Sc6SbTe2 (space group Pnma) by ML-r2SCAN meta-GGA => absorptive part of the interband relative permittivity at 2 eV 12.9
Tm2Nb2Zn (space group P4/mbm) by ML-r2SCAN meta-GGA => absorptive part of the interband relative permittivity at 2 eV 22.6
RuTaY2Si2 (space group P-4m2) by ML-r2SCAN meta-GGA => absorptive part of the interband relative permittivity at 2 eV 17.4
InGd2O (space group Cmcm) by ML-r²SCAN+rVV10 => absorptive part of the interband relative permittivity at 2 eV 15.0
YSn4 (space group I-42m) by ML-r²SCAN+rVV10 => absorptive part of the interband relative permittivity at 2 eV 27.7
Al6IrCo5 (space group Cmmm) by ML-r2SCAN meta-GGA => absorptive part of the interband relative permittivity at 2 eV 16.4
Lu2Ca6Sr (space group C2/m) by ML-r2SCAN meta-GGA => absorptive part of the interband relative permittivity at 2 eV 7.5
Rh2Ca3P3 (space group Cmcm) by ML-r2SCAN meta-GGA => absorptive part of the interband relative permittivity at 2 eV 10.5
Ag2Hf (space group I4/mmm) by ML-r2SCAN meta-GGA => absorptive part of the interband relative permittivity at 2 eV 21.4
Be7Co4Ti3Si (space group R-3m) by ML-r2SCAN meta-GGA => absorptive part of the interband relative permittivity at 2 eV 23.6
Cd2Pt4Rh2I (space group P-3m1) by ML-r2SCAN meta-GGA => absorptive part of the interband relative permittivity at 2 eV 20.1
NiScBa3 (space group Pm-3m) by ML-r2SCAN meta-GGA => absorptive part of the interband relative permittivity at 2 eV 12.2
Mn4Y3Ge2 (space group Amm2) by ML-r2SCAN meta-GGA => absorptive part of the interband relative permittivity at 2 eV 16.6
Zn5Au5Ca2 (space group C2/m) by ML-r2SCAN meta-GGA => absorptive part of the interband relative permittivity at 2 eV 12.2
Ba2In2Ag2C (space group I422) by ML-r2SCAN meta-GGA => absorptive part of the interband relative permittivity at 2 eV 12.5
GaCu3Sr3 (space group C2/m) by ML-r2SCAN meta-GGA => absorptive part of the interband relative permittivity at 2 eV 10.8